These calculated values have been blurred a little, so none is exact

compound & symmetry & system & functional & remark & result \\
\hline
bixbyite In2O3 & - & C_O-W_In complex & approximate HSE06 & C_O–W_In(+6) has rearranged away from the named sites; the host may rearrange around C_O–W_In(+6); C_O–W_In(+6) may not be converged; C_O–W_In(+5) has rearranged away from the named sites; the host may rearrange around C_O–W_In(+5); C_O–W_In(+5) may not be converged; a level of C_O–W_In may be missing & thermodynamic charge transition level (+6/+5) from the valence band 0.95 eV \\
alpha-quartz SiO2 & P3221 & As_Si-Hf_Si complex & approximate HSE06 & - & neutral binding energy -0.21 eV \\
C-type Y2O3 & - & nearest-neighbor pair of N in place of one O atom and Hf at an Y site & approximate HSE06 & Hf_Y–N_O(+5) may not be converged & thermodynamic charge transition level (+5/+3) from the valence band 1.18 eV \\
monoclinic ZrO2 & - & Mg on the Zr site paired with Mg at a Zr site & approximate HSE06 & - & fixed-charge binding energy (q = -2) 0.58 eV \\